Machine-learning estimates, not calculations

{"formula": "3C-SiC", "case": "S on C's site next to interstitial K", "xc": "surrogate HSE06", "remark": "shallow levels aren't counted", "ε(+3/+1) − E_V [eV]": 1.93}
{"formula": "β-Ga2O3", "case": "substitutional Y on the Ga sublattice next to interstitial Li", "xc": "ML-estimated HSE06", "stabilization energy of the pair in Y_Ga(0) + Li_i(+1) → Y_Ga–Li_i(+1) [eV]": 0.07}
{"formula": "ZrO2", "case": "Sr atom at an interstitial site, q = +2, monoclinic", "xc": "estimated r2SCAN", "migration barrier [eV]": 2.28}
{"formula": "corundum (Al2O3)", "case": "one F atom in an interstitial position directly beside a single Zr atom replacing Al", "xc": "ML-estimated HSE06", "binding energy with pair and constituents neutral [eV]": 5.47}
{"formula": "HfZrO4", "sg": "Pc", "case": "Ge at a site normally held by Hf as a nearest neighbour of Ta on the Hf sublattice, an ordered alloy", "xc": "ML-HSE06", "binding energy for E_F pinned at mid-gap [eV]": 0.25}
{"formula": "polar orthorhombic HfO2", "case": "Cr interstitial next to a Na atom at an interstitial site", "xc": "ML-predicted HSE06", "complex binding energy for total charge +2 [eV]": -0.05}
{"formula": "α-quartz GeO2", "case": "nearest-neighbour configuration of the K_Ge substitutional defect and Ti occupying one Ge site", "xc": "ML-HSE06", "binding energy of the complex formed via K_Ge(0) + Ti_Ge(0) → K_Ge–Ti_Ge(0) [eV]": 0.89}
{"formula": "α-quartz SiO2", "case": "Zn replacing a Si atom beside S in place of one O atom", "xc": "ML-HSE06", "energy released by the reaction S_O(+1) + Zn_Si(0) → S_O–Zn_Si(+1) [eV]": 4.78}